Within ML-r2SCAN+rVV10, cubic Tl₂SbBr₆ [Fm3̄m] is found to have a longitudinal elastic wave velocity (v_l) of 2.4 km/s.
Within ML-r2SCAN+rVV10, orthorhombic Ba₃Pd₂As₂ [Immm] is found to have a v_F,rms of 3.8 ×10⁵ m/s.
Cs2Sr6RuN3Cl2F7 [Fmmm] was studied in ML-DD-r2SCANH with spin-orbit coupling, where its DD-r²SCANH direct–fundamental gap difference E_g,dir − E_g equals 0.05 eV.
a-Si₀.₉₃Mg₀.₀₇O₁.₁₇₅N₀.₅₀₃ was studied in ML-r2SCAN with HSE06's shift (remark: a learned potential made the glass; this method failed a lab check), where its optical constant n at 633 nm equals 1.65.
ErIr3B2 [P6/mmm] was studied in ML-r2SCAN, where its interband contribution to ε_2 at 2 eV equals 19.
cubic VF₂Ru [F4̄3m] was studied in ML-r2SCAN, where its interband contribution to ε_2 at 1.25 eV equals 8.
Within ML-r2SCAN, rhombohedral Sc₄PdAlAs₂ [R3̄m] is found to have a stiffness matrix element C13 of 52 GPa.
Sr2InTaO6 [Fm-3m] was studied in ML-r2SCAN shifted to the HSE06 gap, where its Abbe number V_d equals 41.